Neural-network predictions for known or invented materials (not first-principles results)

Crystal & Symmetry & Functional & Eg (r2SCAN, no SOC) [eV] \\
\hline
CsK2SnGe2Te11 & P21/c & ML-DFT-r2SCAN & 0.77 \\
KPtIO6 & P312, #149 & ML-DFT-r2SCAN & 2.51 \\